ML estimates for possibly hypothetical materials (not simulated directly).

formula	theory	remark	E_c − E_F at the interface [eV]
Td-WTe2–single-layer Bi2Te3 interface	ML-r2SCAN+rVV10 with HSE06 band edges	this method failed a lab check	-0.25
Os(0001)–single-layer GeS interface	ML-r2SCAN+rVV10 with HSE06 band edges	this method failed a lab check	0.92
monolayer InSe on Os(0001)	ML-r2SCAN+rVV10 with HSE06 band edges	this method failed a lab check	0.74
Al(110)–single-layer MoSi2N4 interface	ML-r2SCAN+rVV10 with HSE06 band edges	this method failed a lab check	0.23
Tl(10-10)–single-layer WSSe (Se side down) interface	ML-r2SCAN+rVV10 with HSE06 band edges	this method failed a lab check	0.59
PdBi2–single-layer WSSe (S side down) interface	ML-r2SCAN+rVV10 with HSE06 band edges	this method failed a lab check	0.26
Sb(01-12)–single-layer InSe interface	ML-r2SCAN+rVV10 with HSE06 band edges	this method failed a lab check	0.28
monolayer SnSe2 on Ag(110)	ML-r2SCAN+rVV10 with HSE06 band edges	this method failed a lab check	0.02